Estimated by a model fitted to DFT

LaH₂(111) grown on PdGa(100) by estimated r2SCAN+rVV10 → interface separation energy 2 J/m^2
Nb₂GaC(0001) grown on trigonal Si₃N₄(10-10) by estimated r2SCAN+rVV10 (remark: this method failed a lab check: work of separation) → interface separation energy 3.57 J/m^2
Fm-3m Au(110) on P213 CoSi(100) by estimated r2SCAN+rVV10 → interface separation energy 2.42 J/m^2
Ti₃Se₄(10-10) grown on TiSi(001) by estimated r2SCAN+rVV10 → interface separation energy 1.69 J/m^2
Ba(110) bonded to V-terminated SrVO₃(001) by estimated r2SCAN+rVV10 (remark: this method has passed no lab check, and failed one on pairs that react) → work of interfacial separation per unit area 2.14 J/m^2
CaHI(001) grown on NaBr(100) by estimated r2SCAN+rVV10 → interface separation energy 0.26 J/m^2
Ti₅Se₄(100) grown on RuIn₃(101) by estimated r2SCAN+rVV10 (remark: this method failed a lab check: work of separation) → interface separation energy 1.43 J/m^2
Ni₂In₃(0001) grown on Tb₂O₂Te(103) by estimated r2SCAN+rVV10 (remark: this method failed a lab check: work of separation) → interface separation energy 0.9 J/m^2
P213 RhSi(111) on Fm-3m CeO2(111) by estimated r2SCAN+rVV10 (remark: this method failed a lab check: work of separation) → interface separation energy 1.9 J/m^2
FeRh(100) grown on CuMnAs(001) by estimated r2SCAN+rVV10 → interface separation energy 3.57 J/m^2
NdTe(100) grown on LaRh₂(110) by estimated r2SCAN+rVV10 → interface separation energy 2.13 J/m^2
ScGe₂(010) grown on K₂SO₄(001) by estimated r2SCAN+rVV10 (remark: this method failed a lab check: work of separation) → interface separation energy 0.52 J/m^2
HgIn(01-12) grown on NaHF₂(11-20) by estimated r2SCAN+rVV10 (remark: this method failed a lab check: work of separation) → interface separation energy 0.32 J/m^2
Ag(111) grown on TbAs(100) by estimated r2SCAN+rVV10 → interface separation energy 1.32 J/m^2
Cmcm ZrSi2(010) on P21/c Pd7Se2(10-1) by estimated r2SCAN+rVV10 → interface separation energy 3.65 J/m^2
Cd(0001) bonded to NbB(111) by estimated r2SCAN+rVV10 (remark: this method has passed no lab check, and failed one on pairs that react) → work of interfacial separation per unit area 2.1 J/m^2
R-3m RbHoS2(0001) on P42/ncm AuBr(001) by estimated r2SCAN+rVV10 → interface separation energy 0.25 J/m^2
Cmcm ZrSi2(010) on Fd-3m YNi2(100) by estimated r2SCAN+rVV10 → interface separation energy 4.3 J/m^2
P4/mbm Nb3B2(100) on R-3m KPrO2(0001) by estimated r2SCAN+rVV10 (remark: this method failed a lab check: work of separation) → interface separation energy 0.54 J/m^2
tetragonal BaTiO₃(110) grown on Sr₂Sn(100) by estimated r2SCAN+rVV10 → interface separation energy 1.05 J/m^2
P6/mmm SrAg5(11-21) on R-3c Al2O3(01-12) by estimated r2SCAN+rVV10 (remark: this method failed a lab check: work of separation) → interface separation energy 1.02 J/m^2
Ce(001) bonded to corundum-structured Al₂O₃(01−12) by estimated r2SCAN+rVV10 (remark: this method failed a lab check: a work of adhesion's change between two substrates) → work of interfacial separation per unit area 1.77 J/m^2
PdSe₂(001) grown on BaCu₂O₂(001) by estimated r2SCAN+rVV10 → interface separation energy 0.89 J/m^2
Fm-3m Al(100) on I41md TaP(101) by estimated r2SCAN+rVV10 → interface separation energy 2.59 J/m^2
CoGe₂(110) grown on PrCd(111) by estimated r2SCAN+rVV10 → interface separation energy 2.88 J/m^2
Pt₃Ge(211) grown on ScSi(010) by estimated r2SCAN+rVV10 → interface separation energy 3.67 J/m^2
InOF(011) grown on CuGaSe₂(110) by estimated r2SCAN+rVV10 → interface separation energy 0.61 J/m^2
Ti₆O(0001) grown on Rh₂P(111) by estimated r2SCAN+rVV10 → interface separation energy 4.44 J/m^2
Ru(0001) grown on CdO(100) by estimated r2SCAN+rVV10 (remark: this method failed a lab check: work of separation) → interface separation energy 1.95 J/m^2
YNi₂(100) grown on NbAs₂(20-1) by estimated r2SCAN+rVV10 → interface separation energy 2.99 J/m^2
HoTl(110) grown on NaTmS₂(10-14) by estimated r2SCAN+rVV10 (remark: this method failed a lab check: work of separation) → interface separation energy 1.31 J/m^2
BaO(100) grown on CuInTe₂(001) by estimated r2SCAN+rVV10 → interface separation energy 0.46 J/m^2